Estimates, from a fitted model

Columns: ML-estimated characteristic Debye temperature [K]; ML-estimated bulk modulus [gigapascals]; ML-estimated nanoindentation hardness [GPa]
Fe<sub>2</sub>Te<sub>2</sub>O<sub>9</sub> [P3<sub>1</sub>] is 465, 120, 7.6
YbBSb is 247, 68, 5.2
NaAl0.99Ga0.01Si is 376, 42, 2.42
Ti2C is 579, 160, 9.3
CeTi<sub>2</sub> is 209, 60, 1.68
MnRhIn<sub>3</sub> is 231, 90, 3.52
CrNiTe is 247, 75, 3.63
Ce<sub>3</sub>Li<sub>4</sub>Pd<sub>3</sub> is 172, 42, 1.79
CoCuIn<sub>5</sub> is 238, 76, 2.73
Be<sub>0.4</sub>Cd<sub>0.6</sub>Te is 197, 49, 1.47
Mg<sub>0.9</sub>Pb<sub>0.1</sub> is 291, 36, 1.37
O<sub>0.91</sub>Bi<sub>1.09</sub>Pd is 201, 110, 3.89
SeCu<sub>3</sub> is 242, 90, 1.48
Ru<sub>2</sub>Fe<sub>0.9</sub>Mn<sub>0.1</sub>Si [Fm-3m] is 433, 260, 8.9
Hf<sub>3</sub>Si [Pm-3n] is 260, 130, 10.9
SrBi<sub>2</sub>Pd is 175, 58, 1.89
Na<sub>2</sub>MnF<sub>6</sub> is 315, 29, 1.71
Re1.84Os0.16O7 is 210, 24, 3.01
Mn<sub>3</sub>Bi<sub>2</sub> is 166, 40, 1.33
Co<sub>3</sub>Rh<sub>7</sub> is 453, 240, 1.53
ScNiSn<sub>3</sub> is 260, 80, 3.42
SrRh<sub>0.46</sub>Ir<sub>1.54</sub> is 217, 140, 5.5
VRhIn<sub>5</sub> is 223, 90, 2.85
LuCdNi4 is 314, 150, 5.9